{"compound": "MgBa2H6", "space_group": "P-3m1", "method": "ML-DFT-HSE06", "predicted VBM–CBM gap [eV]": 3.68}
{"compound": "RhBa3As3", "space_group": "Pnma", "method": "ML-DFT-r2SCAN", "predicted VBM–CBM gap [eV]": 0.00}
{"compound": "PbLaSe3", "space_group": "P21/c", "method": "ML-DFT-HSE06", "predicted VBM–CBM gap [eV]": 1.10}
{"compound": "NbGaO4", "space_group": "I4_1md", "system": "temp. 300 K", "method": "ML-DFT-r2SCAN", "isotopically pure lattice thermal conductivity [W m-1 K-1]": 4.5}